an ML model of the study of a defect (r²SCAN, against HSE06's band edges) predicts that Cu in an interstitial position in CdP2 in No. 96 (remark: further charges may be stable) has an E_f(defect) at E_F = (E_V + E_C)/2 for the most favorable chemical potentials of 1.32 eV.

an ML model of the study of a defect (r²SCAN, against HSE06's band edges) gives H in an interstitial position in Zn3O2Se in No. 169 (remark: further charges may be stable) an E_f(defect) at E_F = (E_V + E_C)/2 for the most favorable chemical potentials of 0.58 eV.

ML-r²SCAN with HSE06 band edges predicts that a Ba-on-Cu antisite defect in BaSrCu2S3 in No. 123 (growth conditions most conducive to defect formation) (remark: further charges may be stable) has a defect formation energy E^f for a mid-gap Fermi level of 3.50 eV.

ML-r²SCAN with HSE06 band edges predicts that Te vacancy in ZnGa4Sb2TeP2 in P-1 (in the growth that favours it most) (remark: further charges may be stable) has a defect formation energy E^f for a mid-gap Fermi level of 1.72 eV.

ML-r²SCAN with HSE06 band edges gives a missing Ca atom in CaH2 in No. 62 (growth conditions most conducive to defect formation) (remark: further charges may be stable) a defect formation energy E^f for a mid-gap Fermi level of 3.79 eV.

ML-r²SCAN+rVV10 with HSE06 band edges gives S replacing Cl in BeCl2 in No. 72 (growth conditions most conducive to defect formation) (remark: further charges may be stable) a defect formation energy E^f for a mid-gap Fermi level of 1.17 eV.

ML-r²SCAN with HSE06 band edges gives Cd in an interstitial position in AgSc3F10 in No. 225 (growth conditions most conducive to defect formation) (remark: further charges may be stable) a defect formation energy E^f for a mid-gap Fermi level of 3.92 eV.

an ML model of the study of a defect (r²SCAN+rVV10, against HSE06's band edges) gives B on In's site in ZnInAsSe in R3m (remark: further charges may be stable) an E_f(defect) at E_F = (E_V + E_C)/2 for the most favorable chemical potentials of 1.47 eV.

ML-r²SCAN with HSE06 band edges predicts that Ni replacing Bi in LuBiO3 in No. 62 (growth conditions most conducive to defect formation) (remark: further charges may be stable) has a defect formation energy E^f for a mid-gap Fermi level of 0.63 eV.

an ML model of the study of a defect (r²SCAN, against HSE06's band edges) predicts that Al replacing Ti in SrTiF6 in No. 148 (remark: further charges may be stable) has an E_f(defect) at E_F = (E_V + E_C)/2 for the most favorable chemical potentials of 0.20 eV.

ML-r²SCAN+rVV10 with HSE06 band edges predicts that interstitial Si in Be3ZnCdHg3S8 in P-1 (in the growth that favours it most) (remark: further charges may be stable) has a defect formation energy E^f for a mid-gap Fermi level of 2.68 eV.

ML-r²SCAN with HSE06 band edges gives Ca replacing Bi in AgBiSe2 in No. 166 (growth conditions most conducive to defect formation) (remark: further charges may be stable) a defect formation energy E^f for a mid-gap Fermi level of 0.07 eV.

an ML model of the study of a defect (r²SCAN, against HSE06's band edges) gives Gd replacing Y in YSc5N6 in No. 12 (remark: further charges may be stable) an E_f(defect) at E_F = (E_V + E_C)/2 for the most favorable chemical potentials of -0.22 eV.

an ML model of the study of a defect (r²SCAN, against HSE06's band edges) gives interstitial Se in Cd3ZnTe4 in I-42m (remark: further charges may be stable) an E_f(defect) at E_F = (E_V + E_C)/2 for the most favorable chemical potentials of 1.74 eV.

an ML model of the study of a defect (r²SCAN, against HSE06's band edges, with one trapped carrier's self-interaction removed) predicts that H in an interstitial position in ordered Hf0.5Ti0.5O2 in No. 15 (remark: further charges may be stable) has an E_f(defect) at E_F = (E_V + E_C)/2 for the most favorable chemical potentials of 0.41 eV.

ML-r²SCAN+rVV10 with HSE06 band edges predicts that H on Cd's site in CdBeTe2 in I-42d (in the growth that favours it most) (remark: further charges may be stable) has a defect formation energy E^f for a mid-gap Fermi level of 1.20 eV.